- Cu2SSiTe3Zn (Cm): ML-DD-r²SCANH with spin-orbit coupling excess of the least direct gap over the band gap by DD-r2SCANH 0.045 eV
- F4O4Sn3 (Pbcn): ML-r²SCAN shifted to the HSE06 gap direct absorption at 589 nm 0.0 per μm
- HfSeSi (P4/nmm): ML-DFT-r2SCAN cohesive energy with spin-orbit coupling 5.44 eV/atom
- Br4Na2Zn (Pnma): ML-DFT-HSE06 estimated band gap with spin-orbit coupling 4.97 eV
- GaI4Na (Pnma): ML-r²SCAN+rVV10 vibrational free energy (50 K) 14.5 meV/atom
- Sr6In3Ir4Pd2Au2 (P-4m2): ML-DFT-r2SCAN reflectance (550 nm) 50.5 %
- Mg8Pt2Si3 (Cmmm): ML-DFT-r2SCAN lowest plasma frequency 2.93 eV
- Au3O13 (P1), Co on Au's site: ML-r²SCAN, against HSE06's band edges defect's deepest level, from the nearer band edge 0.74 eV
- Au5B3Ga2S10 (P63/mmc): ML-DFT-r2SCAN vibrational free energy (298 K) 1 meV/atom
- Al5Sc2Zr (Amm2): ML-DFT-r2SCAN interband ε2 (5 eV) 11.1
- AlMg6Zn5 (Cmmm): ML-DFT-r2SCAN bulk over shear modulus 2.33
- As2BeSi2 (I-4m2): ML-DFT-r2SCAN strongest infrared line's intensity 199 km/mol
- YLu(AsO4)2 (I-4m2): ML-DFT-r2SCAN electron Frohlich coupling 1.94
- La2MnPt3Sn4 (P-4m2): ML-DFT-r2SCAN highest plasma frequency 4.13 eV
- CdO2Ra (Pnma), temperature: 300 K: ML-DFT-r2SCAN frequency below which heat is carried (90%) 137 cm-1
- B2O6RuSn (R-3c): ML-DFT-r2SCAN distance to the next valence band of its spin 0.061 eV
- AsOYZn (P4/nmm), Al_O defect: ML-r²SCAN with HSE06 band edges (remark: further charges may be stable) transition level below conduction band (0/-1) 0.85 eV
- Ca2F13Fe3O (P-3): ML-r²SCAN+U highest longitudinal phonon frequency at gamma 784 cm-1
- calcium gallate (Imma): ML-DFT-r2SCAN electron polaron mass 0.398 m_e
- CaGaSc (P63/mmc): ML-DFT-r2SCAN universal anisotropy index 0.215
- As2Mn3O2Sn2 (I4/mmm): ML-DFT-r2SCAN lowest plasma frequency 1.13 eV
- Al15HoIr9La6Mn12 (R-3m): ML-DFT-r2SCAN (remark: 4f levels left out) estimated band gap with spin-orbit coupling 0.00 eV
- CsH2SeI (Pmma): ML-r²SCAN+SOC valence spin splitting coefficient α 0.0000 eV Å
- GeP6Y (P4/mmm): ML-DFT-r2SCAN absorption of a small sphere in water (700 to 1350 nm) 5.09 μm²/μm³
- MgPd(110)/scandium aluminate (100) stack: ML-r²SCAN+rVV10 interface dipole 0.60 eV
- ordered MnTl2Si0.25Sn0.75Se4 (P21/c): ML-r²SCAN+rVV10 magnetic moment 0.000 μB per atom
- As5FeMn6O25 (P-6m2): ML-r²SCAN+U log moment slope with log volume 0.24
- YZr3Zn6 (P21/m): ML-DFT-r2SCAN rms Fermi velocity 2.52 ×10⁵ m/s
- CoMn3Y2 (R-3m): ML-DFT-r2SCAN states at the Fermi level 0.72 per eV per atom
- Cr4HgNiO12Zr2 (R3): ML-r²SCAN+U and HSE06 largest longitudinal g 21 mV m/N
- AgBr4LiMn (Imma): ML-r²SCAN+U electron mass (along c) 0.40 m_e
- Pnma ZrGe(001) on P6/mmm LaCu2(0001): ML-r²SCAN+rVV10 contact potential -0.54 eV